Machine-learning estimates, not calculations

ML-estimated r2SCAN+rVV10 gives cubic Fe<sub>3</sub>O<sub>4</sub>(100) on a cubic NdSe(100) substrate an interface separation energy of 2.46 J/m^2.